Estimates, from a fitted model

# ML-estimated characteristic Debye temperature [K]; ML-estimated bulk modulus [GPa]; ML-estimated enthalpy of formation [eV/atom]; ML-estimated melting point [K]; ML-estimated hardness [GPa]
GaCuNdO4, 440 145 -2.41 1692 8
LuNi6Sn6 (P6/mmm), 320 121 -0.37 1404 5.7
In1.15Al0.06Te2, 160 23.8 -0.44 942 1.6
Co3Yb, 260 119 -0.15 1367 3.4
Cd0.2Be0.8Te, 270 59 -0.44 1493 3.0
Bi3CoMn, 120 42.1 0.00 760 1.6
MoSnMg2, 330 81 -0.13 1405 2.7
BaZr3, 200 39.9 0.03 1445 1.8
Fe2TlSe2, 170 38.5 -0.31 1059 1.4
Ni6Al2Lu3, 320 121 -0.57 1505 8
OFeSb (#216), 410 116 -0.90 1379 7.0
Nb0.25Zr0.75 (#229), 190 97 -0.05 1879 1.7
TaScZr (#229), 220 89 -0.04 1868 2.7
Cu4GaY, 340 112 -0.33 1220 4.2
Co2SeN4, 420 105 0.21 1032 6.7
Re0.65W0.35, 370 361 0.02 3134 9